Machine-learning estimates, not calculations

* Tl(0001)/CaF<sub>2</sub>(111) interface: ML-predicted r²SCAN+rVV10 (remark: this method failed a lab check: work of separation) work of separation 0.3 J m⁻²
* P42/mnm SnO2(101) on P-31m SrSb2O6(10-11): ML-predicted r²SCAN+rVV10 work of separation 2 J m⁻²
* Bi(01-12)/SrHg(110) interface: ML-predicted r²SCAN+rVV10 work of separation 1.2 J m⁻²
* WB<sub>2</sub>(0001)/VB(010) interface: ML-predicted r²SCAN+rVV10 work of separation 6.6 J m⁻²
* Pm-3m YPt3(110) on Pnma LaYO3(100): ML-predicted r²SCAN+rVV10 (remark: this method failed a lab check: work of separation) work of separation 2.3 J m⁻²
* Na<sub>2</sub>S(111)/CaMg<sub>2</sub>Bi<sub>2</sub>(0001) interface: ML-predicted r²SCAN+rVV10 work of separation 1 J m⁻²
* YSe(100)/ZrPtGe(001) interface: ML-predicted r²SCAN+rVV10 work of separation 2.1 J m⁻²
* Bi(01-12)/YScO<sub>3</sub>(100) interface: ML-predicted r²SCAN+rVV10 (remark: this method failed a lab check: work of separation) work of separation 0.5 J m⁻²
* SiSe<sub>2</sub>(100)/BaCu<sub>2</sub>O<sub>2</sub>(100) interface: ML-predicted r²SCAN+rVV10 work of separation 0.4 J m⁻²
* TiSb<sub>2</sub>(101)/Er<sub>2</sub>O<sub>2</sub>Se(0001) interface: ML-predicted r²SCAN+rVV10 (remark: this method failed a lab check: work of separation) work of separation 1 J m⁻²
* TiRu(100)/MoP(10-11) interface: ML-predicted r²SCAN+rVV10 work of separation 4.7 J m⁻²
* RuAl(100)/LiO(10-12) interface: ML-predicted r²SCAN+rVV10 (remark: this method failed a lab check: work of separation) work of separation 6.3 J m⁻²
* Pt(111)/OsO<sub>2</sub>(101) (rutile type) stack: ML-predicted r²SCAN+rVV10 (remark: this method has passed no lab check, and failed one on pairs that react) work of separation 2.2 J m⁻²
* VB<sub>2</sub>(10-11)/PdHg(110) interface: ML-predicted r²SCAN+rVV10 work of separation 2.2 J m⁻²
* Imma BaAg2(011) on Fm-3m Ar(110): ML-predicted r²SCAN+rVV10 (remark: this method failed a lab check: work of separation) work of separation 0.1 J m⁻²
* Nd(0001)/TiAl(101) interface: ML-predicted r²SCAN+rVV10 work of separation 2.7 J m⁻²
* Hf(0001)/Bi<sub>2</sub>SiO<sub>5</sub>(100) interface: ML-predicted r²SCAN+rVV10 (remark: this method failed a lab check: work of separation) work of separation 5.2 J m⁻²
* Cu(100)/YB<sub>4</sub>(001) interface: ML-predicted r²SCAN+rVV10 work of separation 3.1 J m⁻²
* Ru(10-11)/CaWO<sub>4</sub>(001) interface: ML-predicted r²SCAN+rVV10 (remark: this method failed a lab check: work of separation) work of separation 1.4 J m⁻²
* Os(10-10)/Ca<sub>2</sub>Si(001) interface: ML-predicted r²SCAN+rVV10 (remark: this method failed a lab check: work of separation) work of separation 3 J m⁻²
* Ca<sub>2</sub>Si(001)/BaO<sub>2</sub>(001) interface: ML-predicted r²SCAN+rVV10 work of separation 1 J m⁻²
* PdCu<sub>3</sub>(110)/RuP<sub>2</sub>(001) interface: ML-predicted r²SCAN+rVV10 (remark: this method failed a lab check: work of separation) work of separation 2.9 J m⁻²
* ZrTe<sub>2</sub>(0001)/Ir<sub>2</sub>Si(001) interface: ML-predicted r²SCAN+rVV10 work of separation 1 J m⁻²
* Pm-3m BaZrO3(100) on F-43m LuNiSb(110): ML-predicted r²SCAN+rVV10 work of separation 1.7 J m⁻²
* WSi<sub>2</sub>(101)/SrMg<sub>2</sub>Sb<sub>2</sub>(0001) interface: ML-predicted r²SCAN+rVV10 (remark: this method failed a lab check: work of separation) work of separation 1.4 J m⁻²
* ZrN(100)/SrHg(100) interface: ML-predicted r²SCAN+rVV10 work of separation 1.4 J m⁻²
* P63/mmc Ti3Al(10-10) on R-3m PdCoO2(01-15): ML-predicted r²SCAN+rVV10 work of separation 5.2 J m⁻²
* ZrSi<sub>2</sub>(021)/YB<sub>2</sub>(10-10) interface: ML-predicted r²SCAN+rVV10 work of separation 3.9 J m⁻²
* Al<sub>3</sub>Sc(111)/RuO<sub>2</sub>(101) (rutile type) stack: ML-predicted r²SCAN+rVV10 (remark: this method has passed no lab check, and failed one on pairs that react) work of separation 4.2 J m⁻²
* Ta<sub>2</sub>GaC(0001)/VRh<sub>3</sub>(100) interface: ML-predicted r²SCAN+rVV10 work of separation 6.1 J m⁻²
* LaOS(201)/LaP(100) interface: ML-predicted r²SCAN+rVV10 work of separation 1.2 J m⁻²
* tetragonal PbTiO<sub>3</sub>(100)/TiPtGe(110) interface: ML-predicted r²SCAN+rVV10 work of separation 1.9 J m⁻²